Formula  Space group  Case  Method  Remark  Transition level above valence band (0/-1) [eV]
Ba3Ge4P6  P21/m  Ge-on-Ba antisite defect  ML-hybrid DFT (HSE06)  further charges may be stable  1.04
Dy3Ag3As4  I-43d  vacant Dy site  ML-r2SCAN with HSE06 band edges  further charges may be stable; 4f levels left out  0.07
RbZn2(BO3)Cl2  R32  Ra incorporated on the Zn sublattice  ML-DD-RSH-CAM  further charges may be stable  7.47
Mg2P2Se6  R-3  Sb on Se's site  ML-r2SCAN+rVV10 with HSE06 band edges  further charges may be stable  1.47
KBC4O8  Cmcm  Be incorporated on the C sublattice  ML-r2SCAN with HSE06 band edges  further charges may be stable  2.87
Mg2Si3O8  C2/m  interstitial O  ML-r2SCAN with HSE06 band edges  further charges may be stable  3.77
NdZnSbO  P4/nmm  Br incorporated on the O sublattice  ML-DD-RSH-CAM  further charges may be stable; 4f levels left out  0.96
Cs4La3YSe8  R-3m  Se-on-Y antisite defect  ML-r2SCAN with HSE06 band edges  further charges may be stable  1.24
BaSbS2Cl  Cmcm  C on Sb's site  ML-r2SCAN with HSE06 band edges  further charges may be stable  0.94
Na3AgS2  Ibam  S-on-Ag antisite defect  ML-r2SCAN with HSE06 band edges  further charges may be stable  1.14
BiTaO4  Pnna  Ir incorporated on the Ta sublattice  ML-hybrid DFT (HSE06)  further charges may be stable  1.44
gittinsite (CaZrSi2O7)  -  F incorporated on the O sublattice  ML-r2SCAN with HSE06 band edges  further charges may be stable  5.88
SrCaP3SN5O5  P-1  Ca on Sr's site  ML-r2SCAN with HSE06 band edges  further charges may be stable  4.69
Ba2ZnGe2O7  P-421m  Li incorporated on the Zn sublattice  ML-hybrid DFT (HSE06)  further charges may be stable  0.92
AuGeNbO5  P21  N incorporated on the O sublattice  ML-r2SCAN with HSE06 band edges  further charges may be stable  0.64
AgCuMgSiS4  I-4  Ga incorporated on the Si sublattice  ML-r2SCAN with HSE06 band edges  further charges may be stable  0.39
orthorhombic PrBO3  -  Be incorporated on the B sublattice  ML-r2SCAN with HSE06 band edges  further charges may be stable; 4f levels left out  1.23
YTaO4  C2/c  Hf incorporated on the Ta sublattice  ML-r2SCAN with HSE06 band edges  further charges may be stable  0.94
Ga5P3Se3  Pmm2  Ti incorporated on the Ga sublattice  ML-hybrid DFT (HSE06)  further charges may be stable  1.28
HfSe3  P21/m  As incorporated on the Se sublattice  ML-hybrid DFT (HSE06)  further charges may be stable  0.52
CaCN2  R-3m  Ge incorporated on the N sublattice  ML-r2SCAN with HSE06 band edges  further charges may be stable  2.60
ordered Mg0.5Zn0.5Se  R3m  N incorporated on the Se sublattice  ML-r2SCAN+rVV10 with HSE06 band edges  further charges may be stable  0.41
BaZn2Si2O7  Cmcm  Ir on O's site  ML-DD-RSH-CAM  further charges may be stable  5.59
Ag2InAlTe4  I-4  Mg incorporated on the In sublattice  ML-r2SCAN+rVV10 with HSE06 band edges  further charges may be stable  0.04